cesium thorium antimonide (CsTh2Sb3) [P2_1/m, No. 11]
functional: ML-r²SCAN with spin–orbit coupling
r2SCAN band gap with spin-orbit coupling: 0.37 eV

cadmium gallium phosphide (CdGaP3) [P6_3mc, No. 186]
functional: ML-r²SCAN with spin–orbit coupling
r2SCAN band gap with spin-orbit coupling: 0.65 eV

ZrO(SeO4) [C2/c, No. 15]
functional: ML-r²SCAN with spin–orbit coupling
r2SCAN band gap with spin-orbit coupling: 3.52 eV

(NO)(B2F7) [P1, No. 1]
functional: ML-r²SCAN with spin–orbit coupling
r2SCAN band gap with spin-orbit coupling: 3.17 eV

VCoSn intermetallic [F-43m, No. 216]
functional: ML-r²SCAN with spin–orbit coupling
r2SCAN band gap with spin-orbit coupling: 0.79 eV

Sr3Bi4B6Pb3O24 [P1, No. 1]
functional: ML-r²SCAN with spin–orbit coupling
r2SCAN band gap with spin-orbit coupling: 1.81 eV

CdP2O6 [C2/m, No. 12]
functional: ML-r²SCAN with spin–orbit coupling
r2SCAN band gap with spin-orbit coupling: 4.64 eV

calcium rubidium gold phosphide (CaRb2Au3P2) [R-3m, No. 166]
functional: ML-r²SCAN with spin–orbit coupling
r2SCAN band gap with spin-orbit coupling: 0.62 eV

jervisite (NaScSi2O6)
functional: ML-r²SCAN with spin–orbit coupling
r2SCAN band gap with spin-orbit coupling: 5.67 eV

Sr2As7Br [P2_13, No. 198]
functional: ML-r²SCAN with spin–orbit coupling
r2SCAN band gap with spin-orbit coupling: 1.79 eV

strontium scandium indium selenide (Sr2ScInSe5) [C2/c, No. 15]
functional: ML-r²SCAN with spin–orbit coupling
r2SCAN band gap with spin-orbit coupling: 1.62 eV

La5O4(MoO3)2Br3 [C2/m, No. 12]
functional: ML-r²SCAN with spin–orbit coupling
r2SCAN band gap with spin-orbit coupling: 1.26 eV

Rb4PbSe3 [P4/ncc]
functional: ML-r²SCAN with spin–orbit coupling
r2SCAN band gap with spin-orbit coupling: 1.75 eV

sodium barium protactinium sulfide (NaBaPaS4) [Imma, No. 74]
functional: ML-r²SCAN with spin–orbit coupling
r2SCAN band gap with spin-orbit coupling: 1.73 eV

Mg2SbI [R-3m, No. 166]
functional: ML-r²SCAN with spin–orbit coupling
r2SCAN band gap with spin-orbit coupling: 0.97 eV

barium lanthanum copper selenide (BaLaCuSe3) [Cmcm, No. 63]
functional: ML-r²SCAN with spin–orbit coupling
r2SCAN band gap with spin-orbit coupling: 1.41 eV

Fr2Ga2O3F2 [P1, No. 1]
functional: ML-r²SCAN with spin–orbit coupling
r2SCAN band gap with spin-orbit coupling: 3.67 eV

MgB12H12 [C2/c, No. 15]
functional: ML-r²SCAN with spin–orbit coupling
r2SCAN band gap with spin-orbit coupling: 5.74 eV

CoC4N5 [P2_1/c, No. 14]
functional: ML-r²SCAN with spin–orbit coupling
r2SCAN band gap with spin-orbit coupling: 2.69 eV

VS2F [Cc]
functional: ML-r²SCAN with spin–orbit coupling
r2SCAN band gap with spin-orbit coupling: 0.48 eV

cesium tin selenide (Cs2SnSe3) [C2/m, No. 12]
functional: ML-r²SCAN with spin–orbit coupling
r2SCAN band gap with spin-orbit coupling: 2.16 eV

Cs3Li3Sc2F12 [Ia-3d]
functional: ML-r²SCAN with spin–orbit coupling
r2SCAN band gap with spin-orbit coupling: 7.47 eV

vanadium selenide (V2Se9) [C2/c, No. 15]
functional: ML-r²SCAN with spin–orbit coupling
r2SCAN band gap with spin-orbit coupling: 0.84 eV

Li2HVO4 [P3_112, No. 151]
functional: ML-r²SCAN with spin–orbit coupling
r2SCAN band gap with spin-orbit coupling: 4.12 eV